Estimates for ideal, clean interfaces

## film of hexagonal MgB$_{2}$ (10-10) on TiO$_{2}$ (100) (P4$_{2}$/mnm)
surrogate r²SCAN+rVV10 results
remark: this method failed a lab check: work of separation
work per unit area to separate the interface into two free surfaces: 2.06 J/m²

## film of hexagonal MoS$_{2}$ (0001) on hexagonal CdS (0001)A
surrogate r²SCAN+rVV10 results
work per unit area to separate the interface into two free surfaces: 0.28 J/m²